| Crystal | Space group | Case | Functional | Remark | Result |
|---|---|---|---|---|---|
| KCr2Ga2Pd2Se9(10-1) surface | P-1 | from the bulk band edges | ML-DFT (r2SCAN) | - | VBM depth below vacuum 5.00 eV |
| Th4CO5 | C2 | - | ML-DFT (r2SCAN) | - | estimated energy band gap 0.00 eV |
| strontium telluride (SrTe) | Fm-3m | Te-site As | ML-DD-RSH-CAM | further charges may be stable | E(0/1−) - E_VBM 1.05 eV |
| Ga4Co3Bi12Ir12Pt(1110) surface | I-4m2 | - | ML-RPBE | - | OH adsorption energy using the revised PBE functional of Hammer, Hansen and Nørskov 0.06 eV |
| β-(InxGa1−x)2O3 (x = 0.25)/β-AlInxGa1−xO3 (x = 0.5) heterostructure, (010) orientation, at the in-plane lattice constant of β-Ga2O3 | - | - | an ML model of a dielectric-dependent hybrid with spin–orbit coupling | this method failed a lab check | band offset VBM(β-In0.5Ga1.5O3) − VBM(β-AlIn0.5Ga0.5O3) 0.09 eV |
| C13H11CoNO6(112) surface | P-1 | - | ML-DFT (r2SCAN) | - | surface energy 0.23 J/m2 |
| BiGa2S4 | P4/nnc | - | ML-DFT (r2SCAN) | without LO-TO splitting | highest phonon wavenumber at q = 0 (without LO–TO splitting) 398 cm-1 |
| Cu2FeSiSe4 | Pmn21 | copper–iron anti-site defect pair, charge: 0 | ML-DFT (r2SCAN) | - | defect formation energy E_form of a closely spaced antisite pair 0.21 eV |
| Sm3YC | Pm-3m | - | ML-DFT (r2SCAN) | - | modulus of rigidity 36.0 GPa |
| BaGeF6(01-12) [R-3m] with a HfTe3(001) [P21/m] overlayer | - | - | ML-r²SCAN+rVV10 with HSE06 band edges | this method failed a lab check | electron injection barrier 2.98 eV |
| CuPtAuGeS4 | I-4 | - | ML-HSE06+D3 | - | formation energy from the elements -0.29 eV per atom |
| ML PtS2/Nb2CS2 interface | - | - | ML-r²SCAN+rVV10 | - | work of adhesion W_adh for rigid separation 0.29 J/m2 |
| Cs2Cl | P4/mmm | - | ML-r²SCAN, quasi-harmonic to first order | - | r2SCAN-calculated average linear thermal expansivity at T = 300 K 29.2 ppm/K |
| Ta3N5(001) [Cmcm] deposited on CuAlO2(10-10) [P63/mmc] | - | - | ML-r²SCAN+rVV10 with HSE06 band edges | - | band offset VBM(Ta3N5) − VBM(CuAlO2) 0.38 eV |
| ZnTe/In0.5625Al0.4375As0.75Sb0.25 heterostructure, (001) orientation, at the in-plane lattice constant of ZnTe | - | - | ML-HSE06 with spin–orbit coupling | this method failed a lab check | band offset CBM(In0.5625Al0.4375As0.75Sb0.25) − CBM(ZnTe) -0.96 eV |
| AlxGa1−xAs (x = 0.625)/GaAs1−xSbx (x = 0.125) heterostructure, (110) orientation, at the in-plane lattice constant of GaAs | - | - | ML-HSE06 with spin–orbit coupling | this method failed a lab check | band offset VBM(Al0.625Ga0.375As) − VBM(GaAs0.875Sb0.125) -0.59 eV |